# Predictions of a model fitted to DFT (not simulated directly)

When a neutral vacant S site in Sr5AsS4 [Immm] (S-rich growth conditions) is calculated with ML-r2SCAN, the defect formation energy is 3.79 eV.